Neural-network predictions (not simulated directly).

[ML-r²SCAN+rVV10] Br5 Cl18 Na1 Sn5 Ti3 in R3: mn* parallel to the (001) plane = 23.7 m_e
[ML-r²SCAN] Cu1 Hg1 O4 Sr2 in P4/mmm: mn* parallel to the (001) plane = 0.60 m_e
[ML-r²SCAN] Cd1 Cs2 O6 Se2 in R-3m: mn* parallel to the (001) plane = 0.54 m_e
[ML-r²SCAN] Rb2RhH4 in P42/mnm: mn* parallel to the (001) plane = 1.63 m_e